Estimated by a model fitted to DFT

According to ML-r²SCAN+rVV10, dimolybdenum nitride (001) [I41/amd] grown on zinc fluoride (100) [P42/mnm] (remark: this method failed a lab check: work of separation) has a work of separation W_sep of 1.55 J/m².
According to ML-r²SCAN+rVV10, MnIr (101) [P4/mmm] grown on SrAgP (10-10) [P63/mmc] (remark: this method failed a lab check: work of separation) has a work of separation W_sep of 1.83 J/m².
At the ML-r²SCAN+rVV10 level, YPt2 (110) [Fd-3m] grown on nickel diantimonide (010) [Pnnm] shows a work of separation W_sep of 2.21 J/m².
According to ML-r²SCAN+rVV10, lead selenide (100) [Fm-3m] grown on LaCuO2 (01-12) [R-3m] has a work of separation W_sep of 0.63 J/m².
According to ML-r²SCAN+rVV10, BaMoO3 (100) [Pm-3m] grown on zinc aluminate (100) [Fd-3m] (remark: this method failed a lab check: work of separation) has a work of separation W_sep of 2.48 J/m².
According to ML-r²SCAN+rVV10, the interface between molybdenum (110) and magnesium diboride (10−11) (aluminium diboride type) (remark: this method has passed no lab check, and failed one on pairs that react) has a work of separation W_sep of 4.01 J/m².
At the ML-r²SCAN+rVV10 level, LaRu2 (100) [Fd-3m] grown on calcium tungstate (001) [I41/a] (remark: this method failed a lab check: work of separation) shows a work of separation W_sep of 1.47 J/m².
At the ML-r²SCAN+rVV10 level, Zr3AlN (001) [Cmcm] grown on Cu2CdSiTe4 (103) [I-42m] (remark: this method failed a lab check: work of separation) shows a work of separation W_sep of 2.18 J/m².
According to ML-r²SCAN+rVV10, sodium (110) [Im-3m] grown on lithium chloride (100) [Fm-3m] (remark: this method failed a lab check: work of separation) has a work of separation W_sep of 0.23 J/m².
At the ML-r²SCAN+rVV10 level, bismuth oxide (010) [P21/c] grown on silver bromide (100) [Fm-3m] shows a work of separation W_sep of 0.4 J/m².
According to ML-r²SCAN+rVV10, CoPt (101) [P4/mmm] grown on zinc selenide (111)B [F-43m] (remark: this method failed a lab check: work of separation) has a work of separation W_sep of 1.31 J/m².
At the ML-r²SCAN+rVV10 level, yttrium chromite (001) [Pnma] grown on platinum dioxide (100) [Pnnm] shows a work of separation W_sep of 3.36 J/m².
According to ML-r²SCAN+rVV10, Sc3InN (110) [Pm-3m] grown on lead selenide (110) [Fm-3m] (remark: this method failed a lab check: work of separation) has a work of separation W_sep of 2.09 J/m².
According to ML-r²SCAN+rVV10, P4/mbm V3B2(201) on Fm-3m Ir(100) has a work of separation W_sep of 6.06 J/m².
At the ML-r²SCAN+rVV10 level, P63/mmc Ho(0001) on F-43m BP(111)B (remark: this method failed a lab check: work of separation) shows a work of separation W_sep of 3.48 J/m².
According to ML-r²SCAN+rVV10, zirconium monosilicide (001) [Cmcm] grown on silicon (111) [Fd-3m] (remark: this method failed a lab check: work of separation) has a work of separation W_sep of 2.49 J/m².
At the ML-r²SCAN+rVV10 level, protactinium nitride (100) [Fm-3m] grown on niobium carbide (100) [Fm-3m] shows a work of separation W_sep of 2.19 J/m².
At the ML-r²SCAN+rVV10 level, Fm-3m LaSe(100) on P6/mmm NbAu2(10-11) shows a work of separation W_sep of 2 J/m².
According to ML-r²SCAN+rVV10, tungsten disilicide (101) [I4/mmm] grown on tungsten (110) [Pm-3n] has a work of separation W_sep of 4.71 J/m².
According to ML-r²SCAN+rVV10, titanium carbide (100) [Fm-3m] grown on AuZn (110) [Pm-3m] has a work of separation W_sep of 1.95 J/m².
According to ML-r²SCAN+rVV10, Imma BaAg2(112) on Fm-3m Cu(110) has a work of separation W_sep of 2.09 J/m².
According to ML-r²SCAN+rVV10, ZrIr3 (100) [Pm-3m] grown on LaMg3 (100) [Fm-3m] has a work of separation W_sep of 3.93 J/m².
According to ML-r²SCAN+rVV10, the interface between lanthanum (001) and Ti-ended Ti2SC (0001) (211 MAX type) (remark: this method has passed no lab check, and failed one on pairs that react) has a work of separation W_sep of 2.38 J/m².
At the ML-r²SCAN+rVV10 level, the interface between palladium (111) and MgB-ended magnesium diboride (10−14) (aluminium diboride type) (remark: this method has passed no lab check, and failed one on pairs that react) shows a work of separation W_sep of 3.62 J/m².